A fitted model's guesses for real and hypothetical materials (not first-principles results)

When the (001) facet of K$_{2}$S$_{2}$SeTi in #63 (from the bulk band edges) is calculated with ML-DFT-HSE06, the valence band maximum below the vacuum level is 5.31 eV. When the (001) surface of TlTaWO6 in Ima2 (from the bulk band edges) is calculated with ML-DFT-HSE06, the valence band maximum below the vacuum level is 7.61 eV. We ran ML-r²SCAN+rVV10 on the (100) facet of SSe$_{2}$Sr$_{4}$Te in #74 (from the bulk band edges) and found that its valence band maximum below the vacuum level is 4.62 eV. We ran ML-DFT-HSE06 on the (11$\bar{2}$0) facet of AgGa$_{4}$P$_{3}$Se$_{2}$ in #166 (from the bulk band edges) and found that its valence band maximum below the vacuum level is 5.29 eV. We ran ML-DFT-r2SCAN on the (111) facet of La$_{4}$O$_{12}$Zr$_{3}$ in #2 (from the bulk band edges) and found that its valence band maximum below the vacuum level is 6.05 eV. When the (10$\bar{1}$2) facet of GaInO$_{7}$Zn$_{4}$ in #194 (from the bulk band edges) is calculated with ML-DFT-HSE06, the valence band maximum below the vacuum level is 7.06 eV. When the (0001) surface of Ac2GeAt2 in R-3m (from the bulk band edges) is calculated with ML-DFT-HSE06, the valence band maximum below the vacuum level is 4.95 eV. We ran ML-r²SCAN+U on the (10$\bar{1}$1) facet of B$_{6}$Ba$_{7}$GeO$_{18}$ in #148 (from the bulk band edges) and found that its valence band maximum below the vacuum level is 5.22 eV. When the (001) surface of Cs2SrO2 in I4/mmm (from the bulk band edges) is calculated with ML-DFT-HSE06, the valence band maximum below the vacuum level is 2.50 eV. We ran ML-DFT-HSE06 on the (001) facet of ordered Nb$_{1.8}$Ta$_{0.2}$O$_{5}$ in #82 (from the bulk band edges) and found that its valence band maximum below the vacuum level is 8.76 eV. We ran ML-DFT-HSE06 on the (010) facet of Fr$_{2}$H$_{5}$K$_{3}$ in #44 (from the bulk band edges) and found that its valence band maximum below the vacuum level is 3.63 eV. We ran ML-DFT-r2SCAN on the (110) facet of lithium gallium selenide in #26 (from the bulk band edges) and found that its valence band maximum below the vacuum level is 6.00 eV. We ran ML-r²SCAN+rVV10 on the (001) surface of Mg2HgZn2Se5 in I-4m2 (from the bulk band edges) and found that its valence band maximum below the vacuum level is 5.70 eV. We ran ML-DFT-HSE06 on the (310) facet of Dy$_{2}$N$_{4}$OSr$_{4}$ in #64 (from the bulk band edges) (remark: 4f levels left out) and found that its valence band maximum below the vacuum level is 2.54 eV. When the (110) surface of CdSiN2 in I-42d (from the bulk band edges) is calculated with ML-DFT-r2SCAN, the valence band maximum below the vacuum level is 5.90 eV. When the (100) facet of β-copper pyroarsenate (from the bulk band edges) is calculated with ML-DFT-HSE06, the valence band maximum below the vacuum level is 8.64 eV. When the (100) facet of BiGdO$_{3}$ in #62 (from the bulk band edges) is calculated with ML-DFT-HSE06, the valence band maximum below the vacuum level is 5.90 eV. We ran ML-DFT-HSE06 on the (20$\bar{3}$) facet of C$_{18}$H$_{20}$N$_{2}$O$_{6}$S$_{2}$ in #5 (from the bulk band edges) and found that its valence band maximum below the vacuum level is 6.22 eV. We ran ML-DFT-r2SCAN on the ($\bar{1}$13) facet of CuFeO$_{8}$W$_{2}$ in #2 (from the bulk band edges) and found that its valence band maximum below the vacuum level is 5.91 eV. We ran ML-DFT-HSE06 on the (110) facet of GaLa$_{3}$O$_{7}$Sr in #67 (from the bulk band edges) and found that its valence band maximum below the vacuum level is 5.29 eV. When the (010) facet of InLi$_{2}$S$_{4}$Sb in #31 (from the bulk band edges) is calculated with ML-DFT-HSE06, the valence band maximum below the vacuum level is 6.28 eV. When the (001) facet of O$_{6}$PdV$_{2}$ in #12 (from the bulk band edges) is calculated with ML-DFT-HSE06, the valence band maximum below the vacuum level is 6.94 eV. We ran ML-DFT-HSE06 on the (1$\bar{1}$0) facet of B$_{9}$Cs$_{4}$S$_{9}$ in #2 (from the bulk band edges) and found that its valence band maximum below the vacuum level is 5.40 eV. We ran ML-DFT-HSE06 on the (0001) facet of B$_{2}$FeO$_{6}$Ti in #148 (from the bulk band edges) and found that its valence band maximum below the vacuum level is 5.26 eV. When the (100) facet of AgBHg$_{2}$S$_{4}$ in #82 (from the bulk band edges) is calculated with ML-DFT-HSE06, the valence band maximum below the vacuum level is 6.05 eV. When the (100) facet of BaO$_{4}$Sb$_{2}$ in #5 (from the bulk band edges) is calculated with ML-r²SCAN+rVV10, the valence band maximum below the vacuum level is 5.37 eV. We ran ML-DFT-r2SCAN on the (02$\bar{3}$) facet of As$_{2}$InKO$_{7}$ in #2 (from the bulk band edges) and found that its valence band maximum below the vacuum level is 7.97 eV. We ran ML-DFT-r2SCAN on the (110) facet of F$_{6}$GeRa in #216 (from the bulk band edges) and found that its valence band maximum below the vacuum level is 9.85 eV. We ran ML-DFT-HSE06 on the (001) facet of mercurous molybdate in #70 (from the bulk band edges) and found that its valence band maximum below the vacuum level is 7.17 eV. When the (110) facet of Ag$_{3}$O$_{2}$S$_{2}$Ta in #35 (from the bulk band edges) is calculated with ML-DFT-HSE06, the valence band maximum below the vacuum level is 5.91 eV. We ran ML-r²SCAN+rVV10 on the (110) facet of Ag$_{2}$BaSe$_{4}$ in #140 (from the bulk band edges) and found that its valence band maximum below the vacuum level is 3.83 eV. When the (010) facet of BaC$_{2}$CuO$_{6}$ in #2 (from the bulk band edges) is calculated with ML-DFT-HSE06, the valence band maximum below the vacuum level is 7.15 eV.